At the ML-r2SCAN with hybrid band edges level, amorphous Hf0.9B0.1O1.42N0.35 on AlGaAs2 (remark: a learned potential made the glass; this method failed a lab check) shows a conduction band offset (Hf₀.₉B₀.₁O₁.₄₂N₀.₃₅ relative to AlGaAs₂) of 1.0 eV.
According to ML-r2SCAN with hybrid band edges, the a-CaZrN₂/4H-SiC interface (remark: a learned potential made the glass; this method failed a lab check) has a conduction band offset (CaZrN₂ relative to 4H-SiC) of -0.7 eV.